Estimated by a model fitted to DFT

surrogate r²SCAN+rVV10 run on Fm-3m ZrN(100) on top of Pnma Ca2Sn(100) (remark: this method failed a lab check: work of separation) finished: work of separation (WoS) = 1.06 J m-2
surrogate r²SCAN+rVV10 run on Pmmn RuB2(110) on top of R-3c LaCuO3(10-14) finished: work of separation (WoS) = 4.48 J m-2
surrogate r²SCAN+rVV10 run on Fm-3m VN(100) on Pm-3n Nb3Te(100) finished: work of separation (WoS) = 2.54 J m-2
surrogate r²SCAN+rVV10 run on I4/mcm Ta2Ni(211) on top of Im-3m Na(110) finished: work of separation (WoS) = 1.49 J m-2
surrogate r²SCAN+rVV10 run on P6_3/mmc Zr(10-11) on top of Fm-3m ScS(100) finished: work of separation (WoS) = 1.88 J m-2
surrogate r²SCAN+rVV10 run on Fm-3m Th(111) on top of Pnma LaGaO3(110) (remark: this method failed a lab check: work of separation) finished: work of separation (WoS) = 2.26 J m-2
surrogate r²SCAN+rVV10 run on Fm-3m YH2(110) on top of Fm-3m HfB12(110) finished: work of separation (WoS) = 3.65 J m-2
surrogate r²SCAN+rVV10 run on Pm-3m LaPd3(111) on top of Fm-3m ErSb(100) finished: work of separation (WoS) = 1.79 J m-2
surrogate r²SCAN+rVV10 run on C2/m Nb6C5(11-1) on top of Fm-3m Co(100) finished: work of separation (WoS) = 3.4 J m-2
surrogate r²SCAN+rVV10 run on P6_3/mmc Co(10-10) on top of P6_3/mmc PtSn(10-10) finished: work of separation (WoS) = 2.79 J m-2
surrogate r²SCAN+rVV10 run on P6/mmm SrAg5(0001) on top of P-62m Pd2Si(11-21) finished: work of separation (WoS) = 2.37 J m-2
surrogate r²SCAN+rVV10 run on Pm-3m PrMg(100) on top of I-42m Cu2ZnSiTe4(001) (remark: this method failed a lab check: work of separation) finished: work of separation (WoS) = 2.22 J m-2
surrogate r²SCAN+rVV10 run on Pm-3m YPt3(100) on I-4 ZnIn2Se4(100) (remark: this method failed a lab check: work of separation) finished: work of separation (WoS) = 2.04 J m-2
surrogate r²SCAN+rVV10 run on I4/mcm Ta5Si3(110) on top of P2_13 CoSi(110) finished: work of separation (WoS) = 3.96 J m-2
surrogate r²SCAN+rVV10 run on P-6m2 LiPd(0001) on top of Pnma SrCO3(100) (remark: this method failed a lab check: work of separation) finished: work of separation (WoS) = 0.92 J m-2
surrogate r²SCAN+rVV10 run on Cmcm ZrTe5(010) on top of P6_422 TaSi2(10-10) finished: work of separation (WoS) = 1.27 J m-2